Properties predicted by machine learning for known or invented materials (not first-principles results):

Crystal; Symmetry; System; Method; Remark; Result
Cu2ZnSiTe2Se2; C2; (001) surface, from the bulk band edges; ML-DFT-r2SCAN; -; ionization energy 4.85 eV
In0.875Al0.125As0.5625P0.4375/AlSb grown on GaSb(001); -; -; ML-HSE06 + spin-orbit coupling; this method failed a lab check; barrier height for electrons going from the first layer to the second layer 1.06 eV
amorphous As26In14S60; -; -; ML-DFT-r2SCAN; a learned potential made the glass; static relative permittivity ε_r 12.5
Sr2Ni3Cu; No. 166; -; ML-DFT-r2SCAN; -; modulus of rigidity (G) 30.4 GPa
niobium germanium zinc oxide glass (Nb0.47Ge0.45Zn0.08O2.155); -; -; ML-r2SCAN with HSE06's shift; "a learned potential made the glass; this method failed a lab check"; estimated Tauc band gap 4.54 eV
crystalline MoC on amorphous SiO2; -; -; ML-DFT-r2SCAN; a learned potential made the glass; unrelaxed W_sep 0.72 J/m^2
NbPd3(001) deposited on Ag2BaS2(10-11), coincidence cell 2; -; -; ML-r2SCAN+rVV10; this method failed a lab check; work per unit area to separate the interface into two free surfaces 1.71 J/m^2
CuFeNbO4F2; No. 6; -; ML-r2SCAN+U; -; effective hole mass 4.7 m₀
interface between Ca(111) and La-terminated La2SiO5(010) (X1 oxyorthosilicate structure); -; -; ML-r2SCAN+rVV10; this method failed a lab check; reversible work per unit area to separate the interface into two free surfaces 1.04 J/m^2
VPt2 on CdSe(0001); -; -; ML-r2SCAN with HSE06 band edges; this method failed a lab check; n-type SBH -0.20 eV
LuOF; R-3m; (10-11) surface; ML-DFT-r2SCAN; -; ionization energy 7.05 eV
RuTe2(100) deposited on Si3Ge(210) [diamond structure (310)]; -; -; ML-r2SCAN+rVV10; this method failed a lab check; work per unit area to separate the interface into two free surfaces 1.68 J/m^2
La2(SeO3)3 (lanthanum selenite); No. 62; Dy dopant on a La site; ML-r2SCAN with HSE06 band edges; "further charges may be stable; 4f levels left out"; (1-/0) thermodynamic transition level above the valence band edge 3.92 eV
Mg2PdO4; Imma; (121) surface; ML-DFT-r2SCAN; -; surface energy σ 1.59 J/m^2
Ag2HgSiTe2S2; No. 5; missing Hg atom, defect formation energy minimized over growth conditions; ML-r2SCAN+rVV10 with HSE06 band edges; further charges may be stable; defect formation enthalpy with the Fermi energy at midgap 0.77 eV
La2GeI2(0001) deposited on RbErO2(0001); -; -; ML-r2SCAN+rVV10; this method failed a lab check; work per unit area to separate the interface into two free surfaces 0.28 J/m^2
Li2PtH2F8; No. 12; -; ML-DFT-r2SCAN; -; effective mass of electrons 4.4 m₀
La7Nb3Mo4O30; No. 2; (010) facet; ML-DFT-r2SCAN; -; surface energy σ 0.56 J/m^2
Sc2SnS4; No. 12; -; ML-r2SCAN+rVV10; -; effective hole mass 0.46 m₀
LiMgTaO4; P4122; (001) surface; ML-DFT-r2SCAN; -; surface energy σ 1.11 J/m^2
Co2CuTcRu3Rh; P4/mmm; -; ML-DFT-r2SCAN; -; estimated band gap 0.00 eV
Ag(001) on MoO3(100) (molybdite structure); -; -; ML-r2SCAN+rVV10 with HSE06 band edges; -; n-type SBH 0.41 eV
HfSiO4 (hafnium silicate); No. 141; Zn dopant on a Hf site; ML-r2SCAN with HSE06 band edges; further charges may be stable; (0/1+) thermodynamic transition level above the valence band edge 0.74 eV
SrNp2N4; No. 227; -; ML-DFT-r2SCAN; -; enthalpy of formation -1.36 eV per atom
Ga3AlN4; No. 8; O dopant on a N site; ML-DFT-HSE06; further charges may be stable; (0/1+) thermodynamic transition level above the valence band edge 3.69 eV
KBePO4 (potassium beryllium phosphate); No. 33; Mg dopant on an O site, defect formation energy minimized over growth conditions; ML-r2SCAN with HSE06 band edges; further charges may be stable; defect formation enthalpy with the Fermi energy at midgap 3.64 eV
C (carbon); No. 194; palladium dissolved at low concentration; ML-r2SCAN+rVV10; -; solution energy relative to the elemental solute 6.15 eV
interface between Sb(0001) and LaGaO3(010) (orthorhombic perovskite structure); -; -; ML-r2SCAN+rVV10 with HSE06 band edges; -; n-type SBH 2.36 eV
Ta7N9; No. 12; -; ML-DFT-r2SCAN; -; modulus of rigidity (G) 173 GPa
Sb3Hf–a-Al2O3 interface; -; -; ML-DFT-r2SCAN; a learned potential made the glass; unrelaxed W_sep 0.57 J/m^2
Ir2GeB; No. 44; -; ML-DFT-r2SCAN; -; ω_p 4.13 eV
Ag9Zn2Si2; I-43m; -; ML-DFT-r2SCAN; -; K_0 105 GPa